Approximate values: calculated results with some random noise added.

For a defect pair of Ge at the Si position and Si on the N site in beta-trisilicon tetranitride (remark: some electrons of Ge_Si–Si_N(-3) may be the host's own; Ge_Si–Si_N can rearrange into a lower defect), the transition level above valence band (-1/-3) at the approximate PBE0 level of theory is about 5.5 eV.
This section concerns Mg on Si's site next to interstitial Cu in α-quartz SiO2 (P3221) (remark: Mg_Si–Cu_i(+1) can rearrange into a lower defect; Mg_Si–Cu_i(0) can rearrange into a lower defect; Mg_Si–Cu_i can rearrange into a lower defect), whose transition level above valence band (+1/0) in approximate PBE0 is about 1.53 eV.
System: a defect pair of Al at the Ga position and N at the O position in InGaZnO₄ (indium gallium zinc oxide) (P2/m, long-range-ordered alloy); functional: approximate DFT-HSE06; transition level above valence band (0/-1): 2.3 eV.
The approximate DFT-r2SCAN value of the transition level above valence band (+2/+1) for Ge on Y's site next to interstitial O in cubic Y2O3 (Ia-3) is 0.32 eV.
Result for a defect pair of N at the O position and Sc at the Hf position in HfZrO₄ (hafnium zirconate) (Pc, long-range-ordered alloy), approximate PBE0 level, transition level above valence band (+2/+1): about 2.38 eV.
At the approximate DFT-r2SCAN level, the transition level above valence band (+1/0) for a defect pair of F at the O position and Zn at the Al position in sapphire (aluminum(III) oxide) is about 0.18 eV.
For a defect pair of S at the O position and a Hf vacancy defect in m-hafnium(IV) oxide (remark: S_O–v_Hf can rearrange into a lower defect), the transition level above valence band (-2/-4) at the approximate DFT-HSE06 level of theory is about 3.2 eV.
Result for Cu on Ga's site next to a vacancy of As in zinc-blende GaAs (F-43m) (remark: the host may rearrange around Cu_Ga–v_As(-3)), approximate DFT-HSE06 level, transition level above valence band (-1/-3): 0.96 eV.
The approximate DFT-HSE06 value of the transition level above valence band (+5/+3) for a defect pair of C at the O position and Mg at the In position in bixbyite diindium trioxide (remark: C_O–Mg_In(+5) may not be converged; C_O–Mg_In(+3) has rearranged away from the named sites) is about 1.9 eV.
Note that the approximate PBE0 transition level above valence band (-4/-5) for a defect pair of Sr at the Hf position and Ta at the Hf position in ferroelectric orthorhombic hafnium(IV) oxide (remark: some electrons of Sr_Hf–Ta_Hf(-4) may be the host's own; some electrons of Sr_Hf–Ta_Hf(-5) may be the host's own; Sr_Hf–Ta_Hf(-5) may not be converged) is 6.50 eV.
Property: transition level above valence band (+2/0); system: Si on Al's site next to interstitial H in rhombohedral LaAlO3 (R-3c) (remark: Si_Al–H_i(+2) is lower with its parts further apart); approximate DFT-HSE06 value: 4.0 eV.
The approximate DFT-HSE06 data give the transition level above valence band (+1/0) for a defect pair of Ba at the Hf position and Sn at the Hf position in monoclinic hafnium(IV) oxide (remark: the host may rearrange around Ba_Hf–Sn_Hf(+1); a lower state of Ba_Hf–Sn_Hf(+1) may be missing; the host may rearrange around Ba_Hf–Sn_Hf(0)) as 0.7 eV.
The predicted transition level above valence band (-1/-2) for a defect pair of Nb at the Zr position and the F interstitial in monoclinic zirconium(IV) oxide (P2₁/c) (remark: Nb_Zr–F_i can rearrange into a lower defect), using approximate DFT-r2SCAN, is about 3.31 eV.
